Estimated by a model fitted to DFT

When the B_Hf-Cu_i complex in monoclinic HfO2 is calculated with ML-estimated HSE06, the binding energy at E_F = the conduction band's bottom is 1.4 eV.
When an interstitial vanadium atom paired with a substitutional B impurity at the Si site in 4H-SiC is calculated with ML-estimated hybrid DFT (HSE06), the complex binding energy (Fermi level at the conduction band minimum, positive = bound) is 0.92 eV.